Machine-learning estimates, not calculations

ML-estimated r2SCAN+rVV10 gives P4/mbm YB4(100) on P63/mmc Ti(10-11) an ideal work of separation of 3.6 J/m^2.
ML-estimated r2SCAN+rVV10 gives a tetragonal Zr5Te4(110)/anti-ThCr2Si2-type La2BiO2(103) stack an ideal work of separation of 1 J/m^2.